Machine-learning estimates, not calculations

formula & theory & ideal work of separation [J m⁻²] \\
\hline
delafossite PtCoO₂ (11-20)/tetragonal zirconium dihydride (101) stack & ML-estimated r²SCAN+rVV10 & 3.18 \\
MAX-phase Ti₂AlN (0001)/orthorhombic BaAg₂ (011) stack & ML-estimated r²SCAN+rVV10 & 2.23 \\